Estimates, from a fitted model

For each compound: ML-estimated Debye temperature Θ_D [K]; ML-estimated volume per atom [Å³ per atom]
Ge2Se 240 23
Be3As2 (beryllium arsenide) 500 14.3
DyAuSb 220 24
rhombohedral Al7 Ce1 La3 [R-3c] 310 23
V0.75Mo0.25 360 14.1
Ni8 Sr1 Te9 230 20
K1 P2 Zn2 310 21
Al2 Rh3 430 13.5
Rh1.08Al0.2Ge0.8 340 14.3
Fe1 Mn1 Ni2 400 12.0
Ba2Ti2As2OF2 270 19.5
Pb0.31Sn0.3Se0.7Te0.69 160 30
Na0.88Nb3O0.12N3.88 550 10.9
Bi2Rh3.35Cu0.15S2 200 19.1
AuBi2 140 27
Sr2Cu0.98Zn0.02O3 440 14.5
Ce2 Mo4 Ni1 230 18.8
Sn8 Ti11 340 19.1
tetragonal Na1 P2 Ru2 [I4/mmm] 340 15.8
SrCu2P1.76Sb0.24 290 17.9
Cs2Tb2N10O29 230 14.2
orthorhombic As1 Pr1 Se1 [Pnma] 280 24
Ba1 In2 Mg1 200 30
Ca1 In2 Ru2 240 20